Predictions of a model fitted to DFT for known or invented materials (not simulated directly)

| formula | method | remark | VBM of the first layer relative to the second layer [eV] |
|---|---|---|---|
| Ga0.8125In0.1875As/Al0.875Ga0.125As0.3125Sb0.6875 heterostructure on InP(001) | ML-HSE06 with spin–orbit coupling | this method failed a lab check | -0.12 |
| Ga0.75In0.25P/In0.5Al0.5As0.9375Sb0.0625 heterostructure on AlP(001) | ML-HSE06 with spin–orbit coupling | this method failed a lab check | -0.62 |
| AlAs/Hg0.25Zn0.5Cd0.25S heterostructure on Ge(110) | ML-HSE06 with spin–orbit coupling | this method failed a lab check | 0.85 |
| Ga0.5In0.5As/In0.75Ga0.25As0.125P0.875 heterostructure on In0.25Al0.75As(001) | ML-HSE06 with spin–orbit coupling | this method failed a lab check | 0.44 |
| In0.625Ga0.375As0.375P0.625/Ga0.4375Al0.5625As heterostructure on InP(001) | ML-HSE06 with spin–orbit coupling | this method failed a lab check | -0.05 |
| Ga0.5In0.5As/In0.875Al0.125As0.8125P0.1875 heterostructure on GaAs(001) | ML-HSE06 with spin–orbit coupling | this method failed a lab check | 0.04 |
| GaAs0.25P0.75/Si0.5Ge0.4375Sn0.0625 on Si0.5Ge0.5(001) | ML-HSE06 with spin–orbit coupling | this method failed a lab check | -0.53 |
| Ga0.1875In0.8125As/AlSb0.5As0.5 heterostructure on GaAs0.625Sb0.375(001) | ML-HSE06 with spin–orbit coupling | this method failed a lab check | 0.10 |
| Cd0.625Hg0.375S/AlSb0.5625As0.4375 heterostructure on MgSe0.875Te0.125(001) | ML-HSE06 with spin–orbit coupling | this method failed a lab check | -1.06 |
| Si0.28125Ge0.71875/Si0.8125Ge0.125Sn0.0625 on Si0.25Ge0.75(001) | ML-HSE06 with spin–orbit coupling | this method failed a lab check | 0.25 |
| In0.125Ga0.875As0.125Sb0.875/InSb heterostructure on GaSb(001) | ML-HSE06 with spin–orbit coupling | this method failed a lab check | -0.33 |
| GaAs/Cd0.9375Hg0.0625S heterostructure on InP(001) | ML-HSE06 with spin–orbit coupling | this method failed a lab check | 1.42 |
| In0.75Ga0.25As/In0.1875Al0.8125As0.8125Sb0.1875 on InP(001) | ML-HSE06 with spin–orbit coupling | this method failed a lab check | 0.24 |
| AlSb0.125As0.875/GaP heterostructure on InP(001) | ML-HSE06 with spin–orbit coupling | this method failed a lab check | -0.21 |
| In0.1875Ga0.8125As0.5Sb0.5/InP0.6875As0.3125 heterostructure on ZnTe(110) | ML-HSE06 with spin–orbit coupling | this method failed a lab check | 0.61 |
| Ga0.125Al0.875As/AlP0.0625As0.9375 heterostructure on GaAs(001) | ML-HSE06 with spin–orbit coupling | this method failed a lab check | 0.11 |
| Al0.25Ga0.75As0.75P0.25/AlP0.875As0.125 heterostructure on GaAs(001) | ML-HSE06 with spin–orbit coupling | this method failed a lab check | 0.64 |
| Al0.9375Ga0.0625As0.3125P0.6875/Ga0.4375In0.5625P heterostructure on AlAs0.5625P0.4375(001) | ML-HSE06 with spin–orbit coupling | this method failed a lab check | -0.41 |
| In0.4375Al0.5625As0.25P0.75/Ga0.8125In0.1875P heterostructure on GaP(001) | ML-HSE06 with spin–orbit coupling | this method failed a lab check | -0.03 |
| Al0.3125In0.6875Sb/CdTe0.9375S0.0625 heterostructure on CdTe(001) | ML-HSE06 with spin–orbit coupling | this method failed a lab check | 0.61 |
| InP0.3125As0.6875/InP0.9375As0.0625 heterostructure on GaAs(001) | ML-HSE06 with spin–orbit coupling | this method failed a lab check | 0.42 |
| GaAs0.4375P0.375Sb0.1875/ZnSe on In0.6875Al0.3125P(001) | ML-HSE06 with spin–orbit coupling | this method failed a lab check | 0.99 |
| Al0.5Ga0.5As0.6875Sb0.3125/InP heterostructure on In0.375Al0.625As(001) | ML-HSE06 with spin–orbit coupling | this method failed a lab check | 0.51 |
| AlSb0.5As0.5/Mg0.6875Zn0.3125Se heterostructure on InP(001) | ML-HSE06 with spin–orbit coupling | this method failed a lab check | 1.66 |